Properties predicted by machine learning for real and hypothetical materials:

Calculations on the (010) face of K4O4C (P-1, no. 2) with ML-r2SCAN+U+rVV10 yield an E_surf of 0.4 J m-2.
With ML-r2SCAN, we obtain for the (210) face of RhZrGe (Pnma, no. 62) an E_surf of 1.8 J m-2.
Calculations on the (111) face of LaBa2SbO6 (Pn-3, no. 201) with ML-r2SCAN yield an E_surf of 1.2 J m-2.
Calculations on the (111) surface of PaN (Fm-3m) with ML-PBEsol yield an E_surf of 2.4 J m-2.
With ML-r2SCAN, we obtain for the (10-11) face of NiInO2 (R-3m, no. 166) an E_surf of 1.0 J m-2.
With ML-r2SCAN, we obtain for the (101) face of Sc2CaPO2N3 (Fmm2, no. 42) an E_surf of 1.4 J m-2.
With ML-r2SCAN, we obtain for the (001) face of Co9GdSi2 (I4_1/amd, no. 141) an E_surf of 2.2 J m-2.
Calculations on the (132) face of Cu2Co2GdC (Cmm2, no. 35) with ML-r2SCAN yield an E_surf of 1.8 J m-2.
With ML-r2SCAN, we obtain for the (001) surface of Zn15Sb28Au5 (P-1) an E_surf of 0.4 J m-2.
With ML-r2SCAN, we obtain for the (10-17) face of Th2Sc2CN3 (R-3m, no. 166) an E_surf of 1.1 J m-2.
Calculations on the (0001) surface of SrNb2S4 (R-3m) with ML-r2SCAN+rVV10 yield an E_surf of 0.7 J m-2.
Calculations on the (111) face of ordered Na0.5Rb0.5ThSbO (P-4m2, no. 115) with ML-r2SCAN yield an E_surf of 0.6 J m-2.
Calculations on the (20-1) face of ReGe2 (C2/m, no. 12) with ML-r2SCAN yield an E_surf of 1.3 J m-2.
Calculations on the (30-32) face of PtNiTi (P-62m, no. 189) with ML-r2SCAN yield an E_surf of 2.1 J m-2.
With ML-r2SCAN, we obtain for the (001) surface of Ba3In3Ga2Fe2Cu7S17 (P21212) an E_surf of 0.5 J m-2.
Calculations on the (010) face of Fe7Ge (C2/m, no. 12) with ML-r2SCAN yield an E_surf of 2.2 J m-2.
Calculations on the (201) face of TiAlYO5 (Pbam, no. 55) with ML-r2SCAN+rVV10 yield an E_surf of 1.5 J m-2.
Calculations on the (102) face of Ni2MgRhSb2 (I-42d, no. 122) with ML-r2SCAN+rVV10 yield an E_surf of 1.4 J m-2.
Calculations on the (0001) face of Ir6LaS8 (R-3, no. 148) with ML-r2SCAN yield an E_surf of 0.9 J m-2.
Calculations on the (110) face of SnSc3O (Cmcm, no. 63) with ML-r2SCAN yield an E_surf of 1.3 J m-2.
Calculations on the (1-34) face of W8Bi15LaO48 (P1, no. 1) with ML-r2SCAN yield an E_surf of 0.6 J m-2.
Calculations on the (111) face of RhLiK2H6 (Fm-3m, no. 225) with ML-r2SCAN yield an E_surf of 0.3 J m-2.
Calculations on the (11-23) surface of HgIn2GeAs4 (R-3m) with ML-r2SCAN yield an E_surf of 0.4 J m-2.
Calculations on the (100) face of MoNa3N3 (Cc, no. 9) with ML-r2SCAN yield an E_surf of 0.6 J m-2.
Calculations on the (21-30) face of Nb2GeN (P6_3/mmc, no. 194) with ML-r2SCAN yield an E_surf of 1.7 J m-2.
With ML-r2SCAN, we obtain for the (211) surface of Y12Ni6Sn (Im-3) an E_surf of 1.2 J m-2.
Calculations on the (30-1) face of K3Ac3Si3Ge2Bi2S20 (P2_1/m, no. 11) with ML-r2SCAN+rVV10 yield an E_surf of 0.5 J m-2.
Calculations on the (001) face of scandium mononitride (Cmm2, no. 35) with ML-r2SCAN+rVV10 yield an E_surf of 1.6 J m-2.
Calculations on the (211) face of scandium oxide fluoride (F-43m, no. 216) with ML-r2SCAN yield an E_surf of 1.1 J m-2.
Calculations on the (013) surface of TiV3C2 (Imma) with ML-r2SCAN+rVV10 yield an E_surf of 3.1 J m-2.
With ML-r2SCAN, we obtain for the (100) face of TiIr2Ge (I4/mmm, no. 139) an E_surf of 1.8 J m-2.
Calculations on the (201) surface of Ba3CuAu (C2/m) with ML-r2SCAN yield an E_surf of 0.3 J m-2.